Estimates for ideal, clean interfaces

formula	functional	remark	W_sep [J/m^2]
hexagonal AuSn (0001)/rhombohedral Pt3Te4 (0001)	ML-r2SCAN+rVV10	-	0.67
monoclinic ZrTe3 (001)/cubic Cr3Si (100)	ML-r2SCAN+rVV10	-	1.69
WO2 (100)/Ca (111) interface	ML-r2SCAN+rVV10	this method has passed no lab check, and failed one on pairs that react	2.12
Al(001) on Nb2O5(100) (B-type pentoxide structure)	ML-r2SCAN+rVV10	this method failed a lab check: a work of adhesion's change between two substrates	1.27
rhombohedral PdCoO2 (0001)/orthorhombic MoP2 (111)	ML-r2SCAN+rVV10	-	4.38
La(111) on HfGeO4(001) (scheelite structure)	ML-r2SCAN+rVV10	this method failed a lab check: a work of adhesion's change between two substrates	2.97
tetragonal BaCu2O2 (001)/trigonal Nd2O2Se (01-11)	ML-r2SCAN+rVV10	-	1.12
hexagonal Ta3AlC2 (0001)/monoclinic Te2O5 (100)	ML-r2SCAN+rVV10	this method failed a lab check: work of separation	4.26